Surrogate-model predictions

## P4/mbm V$_{3}$B$_{2}$(100)/Pnma PtSi(011)
estimated r2SCAN+rVV10 results
W$_{sep}$: 4.48 J/m2

## Fm-3m NaCl(100)/Fm-3m K$_{2}$O(111)
estimated r2SCAN+rVV10 results
W$_{sep}$: 0.26 J/m2

## Pm-3m LaMg(100) on R-3m Sr2NI(10-11)
estimated r2SCAN+rVV10 results
remark: this method failed a lab check: work of separation
W$_{sep}$: 0.82 J/m2

## Im-3m Ta(110)/I4/mmm SrGa$_{4}$(112)
estimated r2SCAN+rVV10 results
W$_{sep}$: 2.83 J/m2

## Cmcm TiSi$_{2}$(010)/Pnma YAlO$_{3}$(001)
estimated r2SCAN+rVV10 results
remark: this method failed a lab check: work of separation
W$_{sep}$: 1.72 J/m2

## Pm-3m SrHg(110)/Fd-3m ZnAl$_{2}$O$_{4}$(100)
estimated r2SCAN+rVV10 results
remark: this method failed a lab check: work of separation
W$_{sep}$: 2.05 J/m2

## C2/m Nb$_{6}$C$_{5}$(021)/P4mm PbTiO$_{3}$(100)
estimated r2SCAN+rVV10 results
remark: this method failed a lab check: work of separation
W$_{sep}$: 2.05 J/m2

## Pm-3m TaIr$_{3}$(100)/Pnma CaZrO$_{3}$(010)
estimated r2SCAN+rVV10 results
remark: this method failed a lab check: work of separation
W$_{sep}$: 3.08 J/m2

## P-43m Cu$_{3}$VS$_{4}$(100)/Fd-3m C(100)
estimated r2SCAN+rVV10 results
W$_{sep}$: 1.82 J/m2

## I4/mmm WSi$_{2}$(001)/C2/m NbAs$_{2}$(001)
estimated r2SCAN+rVV10 results
W$_{sep}$: 3.64 J/m2

## P6/mmm SrAg$_{5}$(0001)/Pm-3m YB$_{6}$(111)
estimated r2SCAN+rVV10 results
W$_{sep}$: 1.56 J/m2

## I4/mcm Pt$_{3}$Ge(101)/I4$_{1}$/amd Sn(100)
estimated r2SCAN+rVV10 results
W$_{sep}$: 2.36 J/m2